Predictions of a model fitted to DFT

Sc5Ge2As (I4/mcm); ML-DFT-r2SCAN; E_coh (SOC) 4.7 eV/atom